Estimated by a model fitted to DFT

Q: What does estimated r²SCAN+rVV10 give for the hexagonal Zr2InN(0001)/cubic YPd3(100) interface?
A: The W_sep is 4.7 J m-2.

Task: estimate the estimated r²SCAN+rVV10 result for the cubic HoTl(100)/hexagonal ThIr5(0001) interface.
Answer: W_sep 4.86 J m-2

Q: What does estimated r²SCAN+rVV10 give for the cubic LiI(110)/cubic K2SnCl6(110) interface?
A: The W_sep is 0.19 J m-2.

Q: What does estimated r²SCAN+rVV10 give for the cubic Cu3NbSe4(110)/cubic CuBr(110) interface?
A: The W_sep is 0.51 J m-2.

Task: estimate the estimated r²SCAN+rVV10 result for the cubic TiW(111) [bcc (111)]/cubic ZrMo2(100) interface.
Answer: W_sep 5.07 J m-2

Q: What does estimated r²SCAN+rVV10 give for the cubic ScRh3(110)/orthorhombic LaGaO3(001) interface (remark: this method failed a lab check: work of separation)?
A: The W_sep is 1.92 J m-2.

Q: What does estimated r²SCAN+rVV10 give for the rhombohedral KDyS2(10-14)/hexagonal CaIn2P2(10-10) interface?
A: The W_sep is 0.67 J m-2.

Q: What does estimated r²SCAN+rVV10 give for the hexagonal V2AlC(0001)/hexagonal Ti(10-10) interface?
A: The W_sep is 4.92 J m-2.

Task: estimate the estimated r²SCAN+rVV10 result for the cubic Al(110)/cubic MgS(100) interface (remark: this method failed a lab check: work of separation).
Answer: W_sep 0.42 J m-2

Task: estimate the estimated r²SCAN+rVV10 result for the cubic HfRu(111)/tetragonal BaTe3(101) interface (remark: this method failed a lab check: work of separation).
Answer: W_sep 2.65 J m-2

Task: estimate the estimated r²SCAN+rVV10 result for the tetragonal Ca4As2O(001)/monoclinic Al2O3(100) interface.
Answer: W_sep 0.47 J m-2

Q: What does estimated r²SCAN+rVV10 give for the cubic YNi2(111)/cubic BaZrO3(100) interface (remark: this method failed a lab check: work of separation)?
A: The W_sep is 2.37 J m-2.

Q: What does estimated r²SCAN+rVV10 give for the cubic Rh2P(110)/orthorhombic Ta5B6(010) interface?
A: The W_sep is 4.23 J m-2.

Task: estimate the estimated r²SCAN+rVV10 result for the orthorhombic TaB(111)/hexagonal MoP(0001) interface.
Answer: W_sep 5.73 J m-2

Task: estimate the estimated r²SCAN+rVV10 result for the cubic SmRh(111)/orthorhombic Gd3NbO7(111) interface (remark: this method failed a lab check: work of separation).
Answer: W_sep 1.91 J m-2

Task: estimate the estimated r²SCAN+rVV10 result for the tetragonal In(101)/orthorhombic ScGe(111) interface.
Answer: W_sep 1.24 J m-2

Task: estimate the estimated r²SCAN+rVV10 result for the cubic Nb(110)/tetragonal CaO2(001) interface (remark: this method failed a lab check: work of separation).
Answer: W_sep 8.28 J m-2

Task: estimate the estimated r²SCAN+rVV10 result for the cubic ZrIr3(100)/tetragonal Bi2O2Se(112) interface (remark: this method failed a lab check: work of separation).
Answer: W_sep 2.43 J m-2

Task: estimate the estimated r²SCAN+rVV10 result for the cubic TaC(100)/monoclinic ZnV2O6(001) interface (remark: this method failed a lab check: work of separation).
Answer: W_sep 1.76 J m-2

Task: estimate the estimated r²SCAN+rVV10 result for the orthorhombic GdAlO3(100)/tetragonal SrHCl(001) interface.
Answer: W_sep 0.36 J m-2

Task: estimate the estimated r²SCAN+rVV10 result for the hexagonal AlB2(0001)/cubic LiCl(100) interface (remark: this method failed a lab check: work of separation).
Answer: W_sep 0.22 J m-2

Task: estimate the estimated r²SCAN+rVV10 result for the rhombohedral CdCN2(01-12)/rhombohedral GeTe(11-20) interface.
Answer: W_sep 0.43 J m-2

Task: estimate the estimated r²SCAN+rVV10 result for F-43m GaAs(110) on R-3m CuRhO2(01-12).
Answer: W_sep 1.19 J m-2

Task: estimate the estimated r²SCAN+rVV10 result for a film of Ru(0001) on rutile-type GeO2(100) (remark: this method failed a lab check: a work of adhesion's change between two substrates).
Answer: W_sep 1.53 J m-2

Task: estimate the estimated r²SCAN+rVV10 result for a film of Ga(010) on ScB2(10−11) (remark: this method has passed no lab check, and failed one on pairs that react).
Answer: W_sep 2.31 J m-2

Q: What does estimated r²SCAN+rVV10 give for Fm-3m Al(100) on P43212 Cu2S(101) (remark: this method failed a lab check: work of separation)?
A: The W_sep is 1.66 J m-2.

Task: estimate the estimated r²SCAN+rVV10 result for the rhombohedral MoS2(0001)/hexagonal BaTiSi3O9(0001) interface.
Answer: W_sep 0.35 J m-2

Task: estimate the estimated r²SCAN+rVV10 result for the cubic Pd(100)/cubic La(111) interface.
Answer: W_sep 4.26 J m-2

Task: estimate the estimated r²SCAN+rVV10 result for a film of Al(001) on B-terminated ReB2(0001) (remark: this method has passed no lab check, and failed one on pairs that react).
Answer: W_sep 2.21 J m-2

Task: estimate the estimated r²SCAN+rVV10 result for Fm-3m CoSi2(110) on Pm-3m ZrRh3(100).
Answer: W_sep 4.53 J m-2

Q: What does estimated r²SCAN+rVV10 give for a film of Cu(111) on Mo2C(101) (remark: this method has passed no lab check, and failed one on pairs that react)?
A: The W_sep is 3.25 J m-2.

Q: What does estimated r²SCAN+rVV10 give for the hexagonal NbN(10-11)/orthorhombic CaZrO3(001) interface (remark: this method failed a lab check: work of separation)?
A: The W_sep is 2.23 J m-2.